These calculated values have been blurred a little, so none is exact

When a Zr atom occupying a Sc site paired with a vacancy on the O site in cubic Sc2O3 is calculated with approximate HSE06, the complex binding energy with E_F at the host's own trapped hole's level is -0.83 eV.
We ran approximate HSE06 on the Mg_Si substitutional defect in the first coordination shell of the Na interstitial in alpha-quartz SiO2 (space group P3221) (remark: the host may rearrange around Mg_Si(0)) and found that its binding energy of the neutral pair is 6.75 eV.
When a single H interstitial and a vacancy on the N sublattice on neighbouring sites in β-Si3N4 is calculated with approximate HSE06, the charge-conserving binding energy for v_N(-1) + H_i(-1) → v_N–H_i(-2) is 1.46 eV.
When the Al-on-Si substitution directly beside substitutional B on the C site in 3C-SiC (space group F-43m) is calculated with approximate HSE06, the binding energy (positive if they attract) (Al_Si(-1) + B_C(0) → Al_Si–B_C(-1)) is 0.51 eV.
When a Hf atom occupying an Al site next to interstitial H in 2H-AlN is calculated with approximate HSE06, the stabilization energy of the pair in Hf_Al(+1) + H_i(+1) → Hf_Al–H_i(+2) is -0.67 eV.
We ran approximate HSE06 on a H atom at an interstitial site beside a vacant As site in cubic BAs (space group F-43m) (remark: v_As–H_i can rearrange into a lower defect; v_As(+1) can rearrange into a lower defect) and found that its energy released by the reaction v_As(+1) + H_i(0) → v_As–H_i(+1) is 3.75 eV.
When Sn substituting for C adjacent to a single C interstitial in diamond is calculated with approximate HSE06 (remark: Sn_C–C_i(+1) may not be converged), the binding energy (positive if they attract) (Sn_C(0) + C_i(+1) → Sn_C–C_i(+1)) is 2.3 eV.
When Sn on Hf's site next to interstitial N in monoclinic HfO2 is calculated with approximate HSE06 (remark: N_i can rearrange into a lower defect), the energy lowering upon pairing, Sn_Hf(0) + N_i(+1) → Sn_Hf–N_i(+1) is 0.42 eV.
We ran approximate HSE06 on K on Sn's site next to Y on Sn's site in romarchite (SnO) and found that its neutral-state association energy is 0.4 eV.
We ran approximate HSE06 on C on O's site next to Hf on Al's site in sapphire (Al2O3) (remark: C_O–Hf_Al(+7) may not be converged; the host may rearrange around C_O–Hf_Al(+7); C_O(+6) may not be converged) and found that its defect-pair binding energy for C_O(+6) + Hf_Al(+1) → C_O–Hf_Al(+7) is -1.7 eV.
We ran approximate HSE06 on Ag on Cd's site next to a vacancy of Te in zinc-blende CdTe and found that its binding energy (positive if they attract) (Ag_Cd(-1) + v_Te(+2) → Ag_Cd–v_Te(+1)) is 1.14 eV.
When the 1NN complex of the Al-on-Ga substitution with a vacant Ga site in monoclinic Ga2O3 is calculated with approximate HSE06 (remark: Al_Ga–v_Ga can rearrange into a lower defect; v_Ga can rearrange into a lower defect), the binding energy (positive if they attract) (Al_Ga(0) + v_Ga(-1) → Al_Ga–v_Ga(-1)) is 0.46 eV.
When a single Ga atom replacing Si immediately neighbouring In at a site normally held by Si in diamond cubic Si (space group Fd-3m) is calculated with approximate HSE06, the defect-pair binding energy for Ga_Si(-1) + In_Si(-1) → Ga_Si–In_Si(-2) is -0.87 eV.
We ran approximate HSE06 on the C_N-S_N pair in c-BN and found that its binding energy (positive if they attract) (between neutral defects) is 5.47 eV.
When the nearest-neighbour configuration of S substituting for P and Se on the P sublattice in zinc-blende InP is calculated with approximate HSE06, the fixed-charge binding energy (q = +2) is -0.37 eV.
When the N_O-N_O complex in α-quartz GeO2 (space group P3121) is calculated with approximate HSE06, the complex binding energy with E_F at mid-gap is 1.31 eV.
When the Y_Zr-Y_Zr complex in HfZrO4 (space group Pc) (an ordered alloy) is calculated with approximate HSE06, the binding energy (positive if they attract) (between neutral defects) is 0.39 eV.
When interstitial H directly beside Nb substituting for Ti in rutile TiO2 is calculated with approximate HSE06 (remark: sensitive to the host's soft mode), the binding energy of the pair in charge state +2 is 0.19 eV.
We ran approximate HSE06 on a complex of Al substituting for Ga and Cd on the Ga site in wurtzite GaN (space group P63mc) and found that its neutral binding energy is -0.07 eV.
When Sb at a site normally held by Si paired with one O atom in an interstitial position at nearest-neighbour distance in SiGe, ordered as zinc blende (the real alloy is random) is calculated with approximate HSE06, the binding energy (positive if they attract) (Sb_Si(+1) + O_i(0) → Sb_Si–O_i(+1)) is -0.22 eV.
When interstitial H as a nearest neighbour of a single H interstitial in rhombohedral LaAlO3 is calculated with approximate HSE06, the binding energy (positive if they attract) (H_i(-1) + H_i(+1) → H_i–H_i(0)) is 1.75 eV.
We ran approximate HSE06 on S on As's site next to a vacancy of In in CuAu-type InGaAs2 (an ordered alloy) (remark: v_In can rearrange into a lower defect) and found that its pair binding energy (S_As(+1) + v_In(-2) + e⁻ → S_As–v_In(-2)) is 1.18 eV.
When Y at a site normally held by La adjacent to the N_O substitutional defect in hexagonal La2O3 (space group P-3m1) is calculated with approximate HSE06 (remark: a level of Y_La(-1) may be missing), the binding energy evaluated at the conduction band's bottom is -0.37 eV.
When H at an interstitial site in the first coordination shell of the W-on-In substitution in cubic In2O3 is calculated with approximate HSE06, the complex binding energy for total charge +3 is -0.49 eV.
We ran approximate HSE06 on a missing Mo atom beside the Mo vacancy in 2H-MoS2 (space group P63/mmc) (remark: v_Mo–v_Mo(-1) can rearrange into a lower defect; v_Mo–v_Mo can rearrange into a lower defect; the host may rearrange around v_Mo–v_Mo(-1)) and found that its pair binding energy at total charge -1 is 2.61 eV.
We ran approximate HSE06 on Hf on Y's site next to a vacancy of Y in bixbyite Y2O3 (remark: the host may rearrange around Hf_Y–v_Y(+2); the host may rearrange around v_Y(+1)) and found that its binding energy (positive if they attract) (Hf_Y(+1) + v_Y(+1) → Hf_Y–v_Y(+2)) is -0.31 eV.
We ran approximate HSE06 on Ta substituting for Zr next to La substituting for Zr in monoclinic ZrO2 (space group P21/c) and found that its energy gain upon La_Zr(-1) + Ta_Zr(+1) → La_Zr–Ta_Zr(0) is 0.35 eV.